Neural-network predictions for possibly hypothetical materials:

[ML-r2SCAN+rVV10 with HSE06 band edges] HoAs(100)/BaF2(110) contact (remark: this method failed a lab check; 4f levels left out): electron barrier = 1.86 eV
[ML-r2SCAN+rVV10 with HSE06 band edges] YSe(100)/TeO2(101) contact (remark: this method failed a lab check): electron barrier = 0.92 eV
[ML-r2SCAN+rVV10 with HSE06 band edges] RuB2(001)/CdCl2(0001) contact (remark: this method failed a lab check): electron barrier = 0.11 eV
[ML-r2SCAN+rVV10 with HSE06 band edges] RuB2(001)/SnS2(0001) contact (remark: this method failed a lab check): electron barrier = 0.45 eV